Formula & Theory & Remark & Result \\
\hline
film of AgInS2 (101) on LaOBr (001) & ML-r2SCAN+rVV10 with HSE06 band edges & - & VBO (AgInS2 − LaOBr) 1.73 eV \\
F-43m TaRuSb(110) on I-42d CuInS2(101) & ML-r2SCAN+rVV10 with HSE06 band edges & - & VBO (TaRuSb − CuInS2) 0.32 eV \\
P-3m1 SnS2(0001) on Pnma Nd2S3(100) & ML-r2SCAN+rVV10 with HSE06 band edges & 4f levels left out & VBO (SnS2 − Nd2S3) -1.10 eV \\
film of ZnSe2 (100) on Lu2WO6 (001) & ML-r2SCAN+rVV10 with HSE06 band edges & - & VBO (ZnSe2 − Lu2WO6) 3.26 eV \\
Fm-3m KF(100) on Fd-3m Si(100), fit 2 & ML-r2SCAN+rVV10 with HSE06 band edges & - & VBO (KF − Si) -5.13 eV \\
Pbam Bi2Al4O9(100) on P4mm BaTiO3(210) & ML-r2SCAN+rVV10 with HSE06 band edges & - & VBO (Bi2Al4O9 − BaTiO3) -0.30 eV \\
film of Cu2ZnSiS4 (110) on CuInSe2 (110) & ML-r2SCAN+rVV10 with HSE06 band edges & - & VBO (Cu2ZnSiS4 − CuInSe2) -0.32 eV \\
film of InGa3N4 (010) [wurtzite (11-20)] on BiOI (001) & ML-r2SCAN+rVV10 with HSE06 band edges & - & VBO (InGa3N4 − BiOI) 1.37 eV \\
film of IrF3 (0001) on AgInSe2 (101) & ML-r2SCAN+rVV10 with HSE06 band edges & - & VBO (IrF3 − AgInSe2) -0.44 eV \\
film of Ba3As2O8 (01-12) on SiO2 (100) [P41212] & ML-r2SCAN+rVV10 with HSE06 band edges & - & VBO (Ba3As2O8 − SiO2) 1.12 eV \\
Fm-3m SrF2(110) on I4/mmm K2MgH4(001) & ML-r2SCAN+rVV10 with HSE06 band edges & - & VBO (SrF2 − K2MgH4) -4.60 eV \\
film of CsICl2 (01-12) on Ca3Ti2O7 (110), lattice match 3 & ML-r2SCAN+rVV10 with HSE06 band edges & - & VBO (CsICl2 − Ca3Ti2O7) 0.10 eV \\